These calculated values have been blurred a little, so none is exact

At the approximate HSE06 level, Zn occupying one Si site and substitutional Se on the Si site side by side in diamond cubic Si in Fd-3m shows a binding energy (attraction positive) for Se_Si(+1) + Zn_Si(-1) → Se_Si–Zn_Si(0) of 2.58 eV.
At the approximate HSE06 level, the La_Hf substitutional defect in the first coordination shell of Al substituting for Hf in monoclinic HfO2 in P21/c (remark: the host may rearrange around Al_Hf–La_Hf(+1); a lower state of Al_Hf–La_Hf(+1) may be missing; the host may rearrange around Al_Hf(+1); the host may rearrange around La_Hf(+2)) shows a Fermi-level-dependent binding energy at the host's own trapped hole's level of 1.55 eV.